Output of a DFT surrogate (not calculations).

[ML-r²SCAN with HSE06 band edges] SiGe(001) covered by Ni₂Si (remark: this method failed a lab check): barrier height ΦBn = 0.71 eV
[ML-r²SCAN with HSE06 band edges] Si(001) covered by NbIr, with Zn segregation (remark: this method failed a lab check): barrier height ΦBn = 0.52 eV
[ML-r²SCAN with HSE06 band edges] 4H-SiC(0001̄) covered by YCo₃ (remark: this method failed a lab check): barrier height ΦBn = 1.56 eV
[ML-r²SCAN with HSE06 band edges] Pd2As on AlN(10-10) (remark: this method failed a lab check): barrier height ΦBn = 3.16 eV